Task: estimate the ML-r2SCAN+rVV10 with HSE06 band edges result for a missing Pt atom in O24PtTi11 (Cm) (Δμ at the growth limit of lowest defect ΔH_f) (remark: further charges may be stable).
Answer: formation energy with Fermi level in mid gap 3.22 eV

Q: What does ML-r2SCAN with HSE06 band edges give for Cu-site Mn in CuO2Sc (P6_3/mmc) (Δμ at the growth limit of lowest defect ΔH_f) (remark: further charges may be stable)?
A: The formation energy with Fermi level in mid gap is 2.16 eV.